Formula  Theory  Remark  Result
amorphous Si0.9Mg0.1O1.9  ML-r2SCAN meta-GGA  a learned potential made the glass  predicted bandgap with tail states 4.8 eV
amorphous Ge77Sc17La6 oxynitride with 28% N  ML-r2SCAN meta-GGA  a learned potential made the glass  predicted bandgap with tail states 2.9 eV
amorphous SiYOxNy (Si:Y = 77:23, O:N = 70:30)  ML-r2SCAN meta-GGA  a learned potential made the glass  predicted bandgap with tail states 3.7 eV
amorphous As24Sb12Se64  ML-HSE06 hybrid DFT  a learned potential made the glass  predicted Eg (without band tails) 2.0 eV
amorphous Si0.52Mg0.33Al0.1Ti0.05O1.62  ML-r2SCAN meta-GGA  a learned potential made the glass  predicted bandgap with tail states 3.4 eV
amorphous Ga3Ir4Sb19Se74  ML-HSE06 hybrid DFT  a learned potential made the glass  predicted Eg (without band tails) 1.5 eV
amorphous Ge21Ga9Se54Te16  ML-HSE06 hybrid DFT  a learned potential made the glass  predicted Eg (without band tails) 1.9 eV
amorphous Sb40Ga10Ge4Te15Se31  ML-r2SCAN+D3  a learned potential made the glass  predicted Eg (without band tails) 1.2 eV
amorphous Si0.69Sc0.31O1.845  ML-r2SCAN meta-GGA  a learned potential made the glass  predicted bandgap with tail states 4.3 eV
amorphous Ge16Si19Te65  ML-HSE06 hybrid DFT  a learned potential made the glass  predicted Eg (without band tails) 1.5 eV
amorphous Al54Sb28Y18 oxide  ML-HSE06 hybrid DFT  a learned potential made the glass  predicted bandgap with tail states 4.5 eV
amorphous Ge0.51Ti0.43Al0.06O1.97  ML-r2SCAN meta-GGA  a learned potential made the glass  predicted bandgap with tail states 3.2 eV